ML estimates for possibly hypothetical materials

compound; space group; theory; long-wavelength refractive index
C₁₆H₁₇NBi; P2₁/m, #11; ML-r2SCAN+rVV10 shifted to the HSE06 gap; 1.89